Learned estimates of DFT results for real and hypothetical materials.

ML-r2SCAN gives the (1 0 0) facet of cobalt zirconium titanium telluride (CoZrTi2Te2) (space group I4mm) a surface energy per unit area of 0.85 J/m^2.
ML-r2SCAN+rVV10 with HSE06 band edges gives V_C in C6H4RbNO3 (space group P21/c) (remark: further charges may be stable) a (+1/0) donor level above the valence band of 0.82 eV.
ML-r2SCAN with HSE06's shift gives a-Ge0.17Se0.3S0.53 (remark: a learned potential made the glass; this method failed a lab check) an estimated optical band gap (Tauc) of 2.08 eV.
ML-r2SCAN+rVV10 on a learned potential's paths predicts that V_Zn migration in defect chalcopyrite ZnIn2Te4 (ion charge: 2, path: the easiest) has a migration barrier of 1.36 eV.
an ML model of the study of adsorption in HSE06 (starting from r2SCAN's structures) predicts that the (1 1 0) facet of intermetallic MgHf3Co4 (space group I4/mmm) has an E_ads of CO (HSE06) of -2.47 eV.
ML-r2SCAN predicts that strontium lanthanum hydride (Sr3LaH9) (space group P4/mmm) has a mh of 0.49 m_e.
ML-r2SCAN+rVV10 gives the (201) surface of C16H19NO4 (space group P21) (from the bulk band edges) an E_vac − E_VBM of 5.66 eV.
ML-r2SCAN predicts that HfMg7Sn3Te2O21 (space group P-1) has a total (electronic + ionic) dielectric constant of 13.0.
ML-r2SCAN gives the (1 9 1) facet of Ga2 Ge5 Si1 (space group Cmcm) a workfunction of 4.68 eV.
ML-r2SCAN+rVV10 gives LiGa(NH2)4 (space group P21/c) a conduction-band effective mass of 0.49 m_e.
ML-r2SCAN predicts that Li2Tb7MgNi2 (space group P4/mmm) has an E_form of -0.11 eV per atom.
ML-r2SCAN gives the Ru3Sb/amorphous Al2O3 interface (remark: a learned potential made the glass; this method failed a lab check) an effective work function of the metal on the dielectric of 4.58 eV.
ML-r2SCAN+rVV10 gives a bilayer of VS3 (remark: this method failed a lab check) an interfacial work of separation of 0.343 J/m^2.
ML-HSE06 with spin–orbit coupling predicts that the In0.3125Ga0.6875As0.25Sb0.75/In0.25Al0.75Sb interface, (001) orientation, at the in-plane lattice constant of AlSb (remark: this method failed a lab check) has a CBO (second layer − the first layer) of 0.95 eV.
ML-r2SCAN on a learned potential's paths gives O migration by the vacancy mechanism in Ba3CaSc3AlO10 (space group Pmn21) (charge: 1, path: the easiest) a migration barrier of 0.60 eV.
ML-r2SCAN gives silver magnesium fluoride (Ag6MgF8) (space group R-3) a conduction-band effective mass of 0.51 m_e.